A fitted model's guesses for materials that may not exist (not calculations):

ML-r²SCAN run on BiGaO3 [I4/m] finished: shear modulus = 38.1 GPa